Rough figures, taken from calculations and perturbed at random.

In this work, the CBO (MgSiN2 − CaSb2O6) for CaSb2O6 (10-12) [P-31m] covered by MgSiN2 (010) [Pna2_1] at the approximate r2SCAN+rVV10 with HSE06 band edges level is about 3.6 eV.
Note that the approximate r2SCAN+rVV10 with HSE06 band edges VBO (NiTiO3 − SiO2) for SiO2 (101) [P4_12_12] covered by NiTiO3 (0001) [R-3] is 2.7 eV.
With the approximate HSE06 functional, the binding energy Eb ((Ge(Si)-Va(N))′ from Ge(Si)^× + Va(N)′, energy cost of separating the pair) for the (Va(N)–Ge(Si)) defect complex in beta-Si3N4 works out to about 1.23 eV.
In the approximate HSE06 description of diffusion of the Zr(Y)-Va(Y) complex in yttrium oxide (Y2O3) (Ia-3, bixbyite, q=-2), the E_mig for 3D diffusion is about 3.2 eV.
Method: approximate r2SCAN+rVV10; property: unrelaxed work of separation W_sep; structure: monolayer WSi2N4 on Y(0001) (remark: the sheet didn't stay whole); value: 2.29 J m⁻².
Going by approximate r2SCAN, the unrelaxed work of separation for a V3Co gate electrode on HfO2 (remark: a learned potential made the glass) should be about 4.0 J m⁻².
Modelling F migration by the interstitial mechanism in BeO (P63mc, wurtzite, charge -1) with approximate HSE06, one finds that the Em in the (0 0 1) plane is 0.47 eV.
The short answer is that the approximate HSE06 ε(0/-) − Ev for Sr on Hf's site next to Y on Hf's site in HfZrO4 (Pc, an ordered alloy) is 1.0 eV.
